TiOCl2 (space group Pca21) by ML-r²SCAN → bandgap (r2SCAN, SOC not included) 2.73 eV
ordered Ba₀.₅Ca₀.₅Te (space group No. 123) by ML-r²SCAN → bandgap (r2SCAN, SOC not included) 1.79 eV
PtHgSI (space group Pbam) by ML-r²SCAN → bandgap (r2SCAN, SOC not included) 0.73 eV
Rb₂K₃LiBr₆ (space group No. 12) by ML-r²SCAN → bandgap (r2SCAN, SOC not included) 5.00 eV
Cs₃LaZn₂B₂F₁₆ (space group No. 2) by ML-r²SCAN → bandgap (r2SCAN, SOC not included) 6.55 eV
Cs₄ZrGaAgPb₉ (space group No. 160) by ML-r²SCAN → bandgap (r2SCAN, SOC not included) 0.55 eV
MnAl₂O₅ (space group No. 107) by ML-r²SCAN → bandgap (r2SCAN, SOC not included) 1.59 eV
RbIn₅I₆ (space group No. 12) by ML-r²SCAN → bandgap (r2SCAN, SOC not included) 1.71 eV
Tl₄Cu₅Ag₃I₆Br₁₂ (space group No. 147) by ML-r²SCAN → bandgap (r2SCAN, SOC not included) 0.95 eV
Cd₆SiO₈ (space group No. 225) by ML-r²SCAN → bandgap (r2SCAN, SOC not included) 0.65 eV
Ti₃W(PO₄)₆ (space group No. 146) by ML-r²SCAN → bandgap (r2SCAN, SOC not included) 2.91 eV
Ba₄Bi₂Se (space group No. 227) by ML-r²SCAN → bandgap (r2SCAN, SOC not included) 0.92 eV
HgPSe (space group No. 156) by ML-r²SCAN → bandgap (r2SCAN, SOC not included) 0.46 eV
ordered ZrAl₀.₅Ga₀.₅F₇ (space group No. 67) by ML-r²SCAN → bandgap (r2SCAN, SOC not included) 6.54 eV
B₆H₄₀C₉Cl₅O₅ (space group No. 21) by ML-r²SCAN → bandgap (r2SCAN, SOC not included) 5.73 eV
Rb₂NaAlF₆ (space group No. 225) by ML-r²SCAN → bandgap (r2SCAN, SOC not included) 8.18 eV
KAg₂InCl₆ (space group No. 146) by ML-r²SCAN → bandgap (r2SCAN, SOC not included) 2.26 eV
CaLa₂YRu₂I₁₂F₅ (space group No. 2) by ML-r²SCAN → bandgap (r2SCAN, SOC not included) 0.59 eV
Cs₂(Sr₂)F₆ (space group No. 1) by ML-r²SCAN → bandgap (r2SCAN, SOC not included) 6.76 eV
Mg12Zn7CdO20 (space group P321) by ML-r²SCAN → bandgap (r2SCAN, SOC not included) 2.69 eV
GaPSe (space group No. 166) by ML-r²SCAN → bandgap (r2SCAN, SOC not included) 0.62 eV
RbAg2NbCl8 (space group P-1) by ML-r²SCAN → bandgap (r2SCAN, SOC not included) 0.47 eV
Cd₂Rh₂S₅ (space group No. 164) by ML-r²SCAN → bandgap (r2SCAN, SOC not included) 0.67 eV
AgMgAlF6 (space group P-31c) by ML-r²SCAN → bandgap (r2SCAN, SOC not included) 3.44 eV
C₃H₈ClNO₂ (space group No. 14) by ML-r²SCAN → bandgap (r2SCAN, SOC not included) 5.47 eV
BaMg₄Na₂N₄ (space group No. 130) by ML-r²SCAN → bandgap (r2SCAN, SOC not included) 1.76 eV
C₁₅H₁₉NO₂S (space group No. 2) by ML-r²SCAN → bandgap (r2SCAN, SOC not included) 3.22 eV
ZrSe4 (space group P-1) by ML-r²SCAN → bandgap (r2SCAN, SOC not included) 0.70 eV
Ba₂AuTe₃ (space group No. 14) by ML-r²SCAN → bandgap (r2SCAN, SOC not included) 0.76 eV
KHClF (space group No. 46) by ML-r²SCAN → bandgap (r2SCAN, SOC not included) 6.29 eV
KY₂CuSe₄ (space group No. 63) by ML-r²SCAN → bandgap (r2SCAN, SOC not included) 1.11 eV
TlSbSeS (space group P-1) by ML-r²SCAN → bandgap (r2SCAN, SOC not included) 1.06 eV